a-Si₀.₄₅Al₀.₃₈B₀.₁₇O₁.₇₂
functional: ML-r²SCAN with HSE06's shift
remark: a learned potential made the glass; this method failed a lab check
predicted band gap energy by the Tauc method: 6.67 eV

Bi2HgSe4 (space group C2/m)
functional: ML-r²SCAN+rVV10
remark: without LO-TO splitting
highest phonon wavenumber at q = 0 (without LO–TO splitting): 211 cm-1